Wherever a method is named below, the value is a machine-learned estimate of what it would give, not a calculation or measurement. Some random noise has been added.

The estimated HSE06 prediction for the interstitial-to-cluster binding energy of interstitial Hf attached to a monovacancy with four In substituted in its first shell in diamond cubic Si (remark: all defects neutral) is 1.56 eV.
For F at the Si position adjacent to Ta at the Si position in zinc-blende Si₀.₅Ge₀.₅ (F4̄3m, cubic, compositionally ordered alloy), the binding energy of the complex (neutral pair from neutral constituents, positive = bound) expected from estimated HSE06 is 1.86 eV.
For a barium–scandium defect pair (Ba_Si–Sc_Si) in silicon, the estimated HSE06 binding energy of the complex (neutral pair from neutral constituents, energy released on pairing) is 2.5 eV.
Our estimated HSE06 estimate of the E_bind (neutral pair from neutral constituents, > 0 is attractive) for a pair made of a Fe substitutional and a Te substitutional (FeSi–TeSi) in silicon-I is 2.2 eV.
Estimated HSE06 predicts the interstitial trapping energy (energy before capture minus energy after, neutral charge states throughout) for a single Au interstitial held at a complex of one vacancy and three Bi on adjoining lattice sites in diamond-cubic germanium to be 2.1 eV.
Method: estimated HSE06; property: binding energy (positive if they attract) (between neutral defects); structure: Ru replacing Ge complexed with an Au interstitial in zinc-blende SiGe (chemically ordered alloy); value: about 1.7 eV.
With exchange and correlation described by estimated HSE06, the binding energy for neutral pair from neutral constituents (isolated defects minus complex) for the (Auᵢ–Fᵢ) defect complex in zinc blende Si₀.₅Ge₀.₅ (ordered alloy structure) is 1.3 eV.
What does estimated HSE06 give for the total association energy (energy released when the vacancy and all dopants come together, all species neutral) of the vacancy-dopant cluster Sb2AsV in α-germanium? about 4.6 eV.
In the estimated HSE06 description of a complex of an interstitial S atom and a C-for-Si substitution in zinc-blende SiGe (ordered alloy structure), the complex binding energy for neutral defects (> 0 is attractive) is 0.79 eV.
When a substitutional Cr impurity at the Si site neighboring H at an interstitial site in zinc-blende Si₀.₅Ge₀.₅ (chemically ordered alloy) is treated with estimated HSE06, the pair binding energy (neutral defects, positive if bound) is 2.01 eV.
